Properties predicted by machine learning for real and hypothetical materials (not calculations)

According to ML-r2SCAN shifted to the HSE06 gap, Ra4TiSb2PbWO15 (P-1, no. 2) has an Abbe no. of 24.
At the ML-r2SCAN+rVV10 shifted to the HSE06 gap level, Fr3LaZn2PCl13 (R-3, no. 148) shows an Abbe no. of 23.